These calculated values have been blurred a little, so none is exact

sinoite (disilicon dinitride oxide), vacancy–C complex (V$_\text{N}$–C$_\text{N}$) by approximate HSE06 (remark: C_N–v_N(+1) can rearrange into a lower defect; C_N–v_N can rearrange into a lower defect) → transition level above valence band (+2/+1) -0.13 eV